YAg2ScO4 in P-3m1 was studied in ML-r2SCAN meta-GGA (remark: without LO-TO splitting), where its top optical phonon equals 654 cm-1.
K<sub>3</sub>Si<sub>3</sub>Sb<sub>6</sub>P<sub>4</sub> in R-3c was studied in ML-r2SCAN meta-GGA (remark: without LO-TO splitting), where its top optical phonon equals 464 cm-1.
Within ML-r2SCAN meta-GGA, Sr<sub>3</sub>ZrTi<sub>2</sub>O<sub>9</sub> (strontium zirconium titanium oxide) in P-3m1 (remark: without LO-TO splitting) is found to have a top optical phonon of 838 cm-1.
AgCaSF in P4/nmm was studied in ML-r2SCAN meta-GGA (remark: without LO-TO splitting), where its top optical phonon equals 350 cm-1.
AlIn<sub>12</sub>Ga<sub>3</sub>P<sub>16</sub> (aluminum indium gallium phosphide) in P-43m was studied in ML-r2SCAN meta-GGA (remark: without LO-TO splitting), where its top optical phonon equals 377 cm-1.
BaPb<sub>2</sub>C<sub>2</sub>S<sub>6</sub>F<sub>2</sub> in R-3m was studied in ML-r2SCAN+rVV10 (remark: without LO-TO splitting), where its top optical phonon equals 1188 cm-1.
Within ML-r2SCAN meta-GGA, SrMg<sub>2</sub>N<sub>2</sub> (strontium magnesium nitride) in P3m1 (remark: without LO-TO splitting) is found to have a top optical phonon of 533 cm-1.
Within ML-r2SCAN+U, MgTaO<sub>3</sub> (magnesium tantalum oxide) in R32 (remark: without LO-TO splitting) is found to have a top optical phonon of 730 cm-1.
Within ML-r2SCAN+U, Ni<sub>9</sub>Ca<sub>2</sub>Ge<sub>3</sub>O<sub>21</sub> in P2<sub>1</sub>/c (remark: without LO-TO splitting) is found to have a top optical phonon of 772 cm-1.
SrSi4O9 in P321 was studied in ML-HSE06 hybrid DFT (remark: without LO-TO splitting), where its top optical phonon equals 1145 cm-1.
Within ML-r2SCAN meta-GGA, EuF<sub>3</sub> (europium fluoride) in Imm2 (remark: without LO-TO splitting) is found to have a top optical phonon of 441 cm-1.
BiGaSr<sub>2</sub>Se<sub>2</sub>S<sub>3</sub> in P4/nmm was studied in ML-r2SCAN meta-GGA (remark: without LO-TO splitting), where its top optical phonon equals 363 cm-1.
Ba<sub>2</sub>MgWO<sub>6</sub> (barium magnesium tungsten oxide) in Fm-3m was studied in ML-r2SCAN meta-GGA (remark: without LO-TO splitting), where its top optical phonon equals 805 cm-1.
Within ML-r2SCAN meta-GGA, TiB<sub>2</sub>O<sub>5</sub> in P2<sub>1</sub>/c (remark: without LO-TO splitting) is found to have a top optical phonon of 1196 cm-1.
Within ML-r2SCAN meta-GGA, Sc<sub>3</sub>Ga<sub>5</sub>ZrO<sub>14</sub> (scandium gallium zirconium oxide) in P321 (remark: without LO-TO splitting) is found to have a top optical phonon of 766 cm-1.
Within ML-r2SCAN meta-GGA, CeU<sub>3</sub>O<sub>10</sub> (cerium uranium oxide) in P-3m1 (remark: without LO-TO splitting) is found to have a top optical phonon of 738 cm-1.